Within ML-r2SCAN+U, NiTi3Sn2(PO4)6 (space group #146) is found to have a B0 of 62 GPa.